At the ML-r²SCAN+rVV10 level, the Ba-Zn-In-Ir compound Ba10Zn2In6Ir5 (space group Pmm2) shows a shear modulus of elasticity of 14.1 GPa.
According to ML-r2SCAN, Ba2RhTiO6 (space group C2/m) has a shear modulus of elasticity of 73 GPa.
At the ML-r²SCAN+rVV10 level, CuHg2Cd2Te5 (copper mercury cadmium telluride) (space group R3m) shows a shear modulus of elasticity of 11.4 GPa.
At the ML-r2SCAN level, the Rh-Pt-Zn compound RhPt6Zn (space group P4/mmm) shows a shear modulus of elasticity of 81 GPa.
According to ML-r2SCAN, LiAcNbN3 (lithium actinium niobium nitride) (space group P-4) has a shear modulus of elasticity of 46.7 GPa.
According to ML-r²SCAN+U, CoMgLaO4 (cobalt magnesium lanthanum oxide) (space group Pnma) has a shear modulus of elasticity of 85 GPa.
At the ML-PBEsol level, AgBaBr3RuSi4 (space group P4/nmm) shows a shear modulus of elasticity of 21.6 GPa.
According to ML-r²SCAN+rVV10, Cd4Ti3As (cadmium titanium arsenide) (space group Pc) has a shear modulus of elasticity of 38.2 GPa.
According to ML-r²SCAN+rVV10, SnLaCuSe3 (tin lanthanum copper selenide) (space group Pnma) has a shear modulus of elasticity of 24.3 GPa.
At the ML-r2SCAN level, the Hf-Al-Bi compound Hf4AlBi2 (space group I4/mcm) shows a shear modulus of elasticity of 51 GPa.
At the ML-r2SCAN level, Ti2Si3AgRu18 (space group C2) shows a shear modulus of elasticity of 127 GPa.
According to ML-PBEsol, Sc3Ti3BeGe2 (scandium titanium beryllium germanide) (space group P-62m) has a shear modulus of elasticity of 58 GPa.